Properties predicted by machine learning for materials that may not exist (not first-principles results):

With an ML model of the study of a defect (r2SCAN, against HSE06's band edges, with one trapped carrier's self-interaction removed), we obtain for F at the As position (F_{As}) in titanium pyroarsenate [Pa-3, no. 205] (remark: further charges may be stable) a defect formation energy (DFE) with E_F at the center of the band gap, under defect-favoring growth conditions of 5.54 eV.
Calculations on interstitial H (H_{i}) in PbZr3O8 [P1, no. 1] with an ML model of the study of a defect (r2SCAN, against HSE06's band edges, with one trapped carrier's self-interaction removed) (remark: further charges may be stable) yield a defect formation energy (DFE) with E_F at the center of the band gap, under defect-favoring growth conditions of 0.13 eV.
Calculations on Bi at the Pb position (Bi_{Pb}) in lead fluoride sulfate [C2/c, no. 15] (growth conditions most conducive to defect formation) with ML-r2SCAN with HSE06 band edges (remark: further charges may be stable) yield a defect formation enthalpy with the Fermi energy at midgap of 0.22 eV.
With an ML model of the study of a defect (r2SCAN+rVV10, against HSE06's band edges, with one trapped carrier's self-interaction removed), we obtain for Na at the Cd position (Na_{Cd}) in Cd3Se2S [Cc, no. 9] (remark: further charges may be stable) a defect formation energy (DFE) with E_F at the center of the band gap, under defect-favoring growth conditions of 0.73 eV.
Calculations on S on N's site in Mg2TaN3 [C2/m] (in the growth that favours it most) with ML-r2SCAN with HSE06 band edges (remark: further charges may be stable) yield a defect formation enthalpy with the Fermi energy at midgap of 1.66 eV.
With ML-r2SCAN with HSE06 band edges, we obtain for Na vacancy in Na2ZnSiP4S10 [R3m] (in the growth that favours it most) (remark: further charges may be stable) a defect formation enthalpy with the Fermi energy at midgap of 0.17 eV.
Calculations on Dy on Mg's site in Sr3MgTa2O9 [P-3m1] (in the growth that favours it most) with ML-r2SCAN with HSE06 band edges (remark: further charges may be stable) yield a defect formation enthalpy with the Fermi energy at midgap of -0.82 eV.
With ML-r2SCAN with HSE06 band edges, we obtain for La on Zr's site in ZrSiO4 [I41/a] (in the growth that favours it most) (remark: further charges may be stable) a defect formation enthalpy with the Fermi energy at midgap of 0.73 eV.
With ML-r2SCAN+rVV10 with HSE06 band edges, we obtain for Br at the Te position (Br_{Te}) in ordered CdTe0.25Se0.25S0.5 [I-42m, no. 121] (growth conditions most conducive to defect formation) (remark: further charges may be stable) a defect formation enthalpy with the Fermi energy at midgap of -0.34 eV.
Calculations on O at the P position (O_{P}) in CdSnSbP [Cc, no. 9] (growth conditions most conducive to defect formation) with ML-r2SCAN+rVV10 with HSE06 band edges (remark: further charges may be stable) yield a defect formation enthalpy with the Fermi energy at midgap of 1.93 eV.
With ML-r2SCAN+rVV10 with HSE06 band edges, we obtain for a vacancy on the O sublattice (V_{O}) in K8Nb3Ag3SO12 [P1, no. 1] (growth conditions most conducive to defect formation) (remark: further charges may be stable) a defect formation enthalpy with the Fermi energy at midgap of 2.69 eV.
With ML-r2SCAN with HSE06 band edges, we obtain for a Lu-on-Bi antisite (Lu_{Bi}) in LuBi2O4Br [P4/mmm, no. 123] (growth conditions most conducive to defect formation) (remark: further charges may be stable) a defect formation enthalpy with the Fermi energy at midgap of 0.56 eV.
With ML-r2SCAN+rVV10 with HSE06 band edges, we obtain for Ga at the Ge position (Ga_{Ge}) in germanium monosulfide [Pnma, no. 62] (growth conditions most conducive to defect formation) (remark: further charges may be stable) a defect formation enthalpy with the Fermi energy at midgap of 0.91 eV.
With ML-r2SCAN with HSE06 band edges, we obtain for Sm at the Be position (Sm_{Be}) in α-beryllium nitride (growth conditions most conducive to defect formation) (remark: further charges may be stable) a defect formation enthalpy with the Fermi energy at midgap of 3.94 eV.
With ML-r2SCAN with HSE06 band edges, we obtain for Ho on Er's site in ErPO4 [I41/amd] (in the growth that favours it most) (remark: further charges may be stable) a defect formation enthalpy with the Fermi energy at midgap of 0.02 eV.
With ML-r2SCAN with HSE06 band edges, we obtain for a vacancy on the Sn sublattice (V_{Sn}) in ordered ZnSnAs1.5P0.5 [I-42m, no. 121] (growth conditions most conducive to defect formation) (remark: further charges may be stable) a defect formation enthalpy with the Fermi energy at midgap of 1.82 eV.
Calculations on interstitial N in YWN3 [C2/c] (in the growth that favours it most) with ML-r2SCAN with HSE06 band edges (remark: further charges may be stable) yield a defect formation enthalpy with the Fermi energy at midgap of 3.69 eV.
With ML-r2SCAN with HSE06 band edges, we obtain for a vacancy on the Ag sublattice (V_{Ag}) in Na2Ag4S3 [C2/m, no. 12] (growth conditions most conducive to defect formation) (remark: further charges may be stable) a defect formation enthalpy with the Fermi energy at midgap of 0.11 eV.
Calculations on Te at the O position (Te_{O}) in LuY3O6 [C2, no. 5] (growth conditions most conducive to defect formation) with ML-r2SCAN with HSE06 band edges (remark: further charges may be stable) yield a defect formation enthalpy with the Fermi energy at midgap of 2.73 eV.
Calculations on Mg at the Si position (Mg_{Si}) in silicon carbide [P63mc, no. 186] with an ML model of the study of a defect (r2SCAN, against HSE06's band edges) (remark: further charges may be stable) yield a defect formation energy (DFE) with E_F at the center of the band gap, under defect-favoring growth conditions of 3.24 eV.
Calculations on N at the Te position (N_{Te}) in NdCuTe2 [P3m1, no. 156] (growth conditions most conducive to defect formation) with ML-r2SCAN+rVV10 with HSE06 band edges (remark: further charges may be stable) yield a defect formation enthalpy with the Fermi energy at midgap of 1.56 eV.
Calculations on N at the Te position (N_{Te}) in copper aluminum ditelluride [I-42d, no. 122] (growth conditions most conducive to defect formation) with ML-r2SCAN+rVV10 with HSE06 band edges (remark: further charges may be stable) yield a defect formation enthalpy with the Fermi energy at midgap of 2.27 eV.
Calculations on interstitial H in Cu3Hg2Be2Ga3Te10 [C2] with an ML model of the study of a defect (r2SCAN+rVV10, against HSE06's band edges) (remark: further charges may be stable) yield a defect formation energy (DFE) with E_F at the center of the band gap, under defect-favoring growth conditions of 1.72 eV.
With ML-r2SCAN with HSE06 band edges, we obtain for Sn at the Sb position (Sn_{Sb}) in MgTa2Ir3Sb3 [Cc, no. 9] (growth conditions most conducive to defect formation) (remark: further charges may be stable) a defect formation enthalpy with the Fermi energy at midgap of -0.23 eV.
With ML-r2SCAN with HSE06 band edges, we obtain for H at the O position (H_{O}) in Co4Nb2O9 [P21/c, no. 14] (growth conditions most conducive to defect formation) (remark: further charges may be stable) a defect formation enthalpy with the Fermi energy at midgap of 1.08 eV.
With ML-r2SCAN with HSE06 band edges, we obtain for F on O's site in Bi4Ti3O12 [Pc] (in the growth that favours it most) (remark: further charges may be stable) a defect formation enthalpy with the Fermi energy at midgap of -0.31 eV.
With ML-r2SCAN with HSE06 band edges, we obtain for Nb on W's site in BaSr2WO6 [P21/c] (in the growth that favours it most) (remark: further charges may be stable) a defect formation enthalpy with the Fermi energy at midgap of 0.41 eV.
Calculations on Se vacancy in Cu3PSe3S [Cm] (in the growth that favours it most) with ML-r2SCAN with HSE06 band edges (remark: further charges may be stable) yield a defect formation enthalpy with the Fermi energy at midgap of 1.24 eV.
Calculations on Ca vacancy in Ca4SiTe2 [I-42d] (in the growth that favours it most) with ML-r2SCAN+rVV10 with HSE06 band edges (remark: further charges may be stable) yield a defect formation enthalpy with the Fermi energy at midgap of 1.10 eV.
Calculations on interstitial Li (Li_{i}) in Ca3SnO5 [P63mc, no. 186] with an ML model of the study of a defect (r2SCAN, against HSE06's band edges, with one trapped carrier's self-interaction removed) (remark: further charges may be stable) yield a defect formation energy (DFE) with E_F at the center of the band gap, under defect-favoring growth conditions of 0.24 eV.
Calculations on Al on Hf's site in Na3AgHf2S6 [C2/m] with an ML model of the study of a defect (r2SCAN, against HSE06's band edges, with one trapped carrier's self-interaction removed) (remark: further charges may be stable) yield a defect formation energy (DFE) with E_F at the center of the band gap, under defect-favoring growth conditions of 0.28 eV.
Calculations on Si at the Bi position (Si_{Bi}) in strontium bismuth tantalate [Cmc21, no. 36] with an ML model of the study of a defect (r2SCAN, against HSE06's band edges) (remark: further charges may be stable) yield a defect formation energy (DFE) with E_F at the center of the band gap, under defect-favoring growth conditions of 1.64 eV.